Surrogate-model predictions:

ML-optB86b-vdW run on MgSb2SrZn (R-3m, rhombohedral) finished: heat of formation = -0.6 eV/atom
ML-HSE06+D3 run on Be3F12O16S8Se (Pm, monoclinic) finished: heat of formation = -1.7 eV/atom
ML-r2SCAN+rVV10 run on BiCl6Fr2Rb (Fm-3m, cubic) finished: heat of formation = -1.9 eV/atom
ML-r2SCAN run on In7N12Sc18 (P-62m, hexagonal) finished: heat of formation = -1.6 eV/atom
ML-r2SCAN run on BaScAlSi2 (R-3m) finished: heat of formation = -0.5 eV/atom
ML-r2SCAN+rVV10 run on As2BaCdRb2 (Pmc2_1, orthorhombic) finished: heat of formation = -0.8 eV/atom
ML-r2SCAN+rVV10 run on Mg6N2Te3 (R-3c, rhombohedral) finished: heat of formation = -0.9 eV/atom
ML-r2SCAN+rVV10 run on AgCu2TaSe4 (I4mm) finished: heat of formation = -0.5 eV/atom
ML-r2SCAN+U+rVV10 run on Al4F24Si3 (R-3, rhombohedral) finished: heat of formation = -3.6 eV/atom
ML-r2SCAN+rVV10 run on HgRb2Te2 (Ibam, orthorhombic) finished: heat of formation = -0.9 eV/atom
ML-r2SCAN+rVV10 run on As3Cr2Y (Cmcm, orthorhombic) finished: heat of formation = -0.7 eV/atom
ML-HSE06 run on EuO4PRb (P6_3/m, hexagonal) finished: heat of formation = -2.7 eV/atom